Surrogate-model predictions

ML-estimated r²SCAN+rVV10 predicts that Mo(110) deposited on Nb-terminated NbB2(0001) (remark: this method has passed no lab check, and failed one on pairs that react) has a work of separation of 5.51 J/m².

ML-estimated r²SCAN+rVV10 predicts that P21/m TaSe3(001) on P-4m2 CdZnTe2(112) [zincblende (110)] (remark: this method failed a lab check: work of separation) has a work of separation of 0.31 J/m².

ML-estimated r²SCAN+rVV10 predicts that TaNi2(001) on a TcP3(100) substrate (remark: this method failed a lab check: work of separation) has a work of separation of 3.3 J/m².

ML-estimated r²SCAN+rVV10 gives V(111) on a LiI(111) substrate (remark: this method failed a lab check: work of separation) a work of separation of 1.09 J/m².

ML-estimated r²SCAN+rVV10 predicts that CoGa(110) on a ZnWO4(010) substrate (remark: this method failed a lab check: work of separation) has a work of separation of 0.79 J/m².

ML-estimated r²SCAN+rVV10 predicts that CuAu3(100) on a GdSb(100) substrate has a work of separation of 1.94 J/m².

ML-estimated r²SCAN+rVV10 gives LaGa2(0001) on a MgB2(10-11) substrate a work of separation of 1.97 J/m².

ML-estimated r²SCAN+rVV10 predicts that BiGaO3(100) on a GeAsSe(001) substrate has a work of separation of 0.39 J/m².

ML-estimated r²SCAN+rVV10 predicts that Fm-3m ThN(111) on P63/mmc Mg(10-10) has a work of separation of 1.81 J/m².

ML-estimated r²SCAN+rVV10 gives Ru2B3(10-12) on a TiAl(001) substrate a work of separation of 5.88 J/m².

ML-estimated r²SCAN+rVV10 predicts that Pm-3m LaZn(110) on Pnma NiSi(111) has a work of separation of 2.95 J/m².

ML-estimated r²SCAN+rVV10 predicts that Th(110) on a CaH2(001) substrate (remark: this method failed a lab check: work of separation) has a work of separation of 1.17 J/m².

ML-estimated r²SCAN+rVV10 gives TaB2(10-12) on an YCu5(10-10) substrate a work of separation of 3.26 J/m².

ML-estimated r²SCAN+rVV10 gives CaMoO4(101) on a SrWO4(101) substrate a work of separation of 1.21 J/m².

ML-estimated r²SCAN+rVV10 predicts that Pb(100) on a Sr4As2O(001) substrate (remark: this method failed a lab check: work of separation) has a work of separation of 0.74 J/m².

ML-estimated r²SCAN+rVV10 predicts that PtCoO2(01-12) on a BaAgSb(0001) substrate (remark: this method failed a lab check: work of separation) has a work of separation of 0.84 J/m².

ML-estimated r²SCAN+rVV10 gives Pnma LaInO3(100) on Pna21 BiInO3(010) a work of separation of 2.25 J/m².

ML-estimated r²SCAN+rVV10 gives BeSe(110) on a cubic ZnS(100) substrate a work of separation of 0.94 J/m².

ML-estimated r²SCAN+rVV10 predicts that TiSb2(101) on an Y2SiO5(20-1) substrate (remark: this method failed a lab check: work of separation) has a work of separation of 1.09 J/m².

ML-estimated r²SCAN+rVV10 predicts that Fm-3m LaSb(100) on Pm-3m PdCu3(100) has a work of separation of 2.07 J/m².

ML-estimated r²SCAN+rVV10 gives Ta2Si(112) on a BaAl2O4(10-10) substrate (remark: this method failed a lab check: work of separation) a work of separation of 2.52 J/m².

ML-estimated r²SCAN+rVV10 predicts that MoC(10-10) on an AlP(110) substrate (remark: this method failed a lab check: work of separation) has a work of separation of 2.18 J/m².

ML-estimated r²SCAN+rVV10 gives Pbcn W2C(010) on Pm-3m TmAu(110) a work of separation of 3.8 J/m².

ML-estimated r²SCAN+rVV10 predicts that SrTl(100) on a CuAl2(110) substrate has a work of separation of 1.82 J/m².

ML-estimated r²SCAN+rVV10 gives Pd2Si(11-21) on a BaBr2(001) substrate (remark: this method failed a lab check: work of separation) a work of separation of 0.53 J/m².

ML-estimated r²SCAN+rVV10 gives ZrTe(10-11) on a FePd(101) substrate a work of separation of 2.68 J/m².

ML-estimated r²SCAN+rVV10 gives cubic GeTe(111) on a rhombohedral Ga2O3(0001) substrate a work of separation of 0.86 J/m².

ML-estimated r²SCAN+rVV10 predicts that La(001) deposited on B-terminated MoB2(0001) (remark: this method has passed no lab check, and failed one on pairs that react) has a work of separation of 3.8 J/m².

ML-estimated r²SCAN+rVV10 predicts that RbF(100) on an As2Te3(100) substrate has a work of separation of 0.17 J/m².

ML-estimated r²SCAN+rVV10 gives PtCoO2(0001) on a GaP(110) substrate (remark: this method failed a lab check: work of separation) a work of separation of 3.82 J/m².

ML-estimated r²SCAN+rVV10 predicts that Cu3Sn(100) on a Hf2Ge(112) substrate has a work of separation of 2.88 J/m².

ML-estimated r²SCAN+rVV10 gives Ti3Se4(10-10) on a ThS2(011) substrate (remark: this method failed a lab check: work of separation) a work of separation of 1.15 J/m².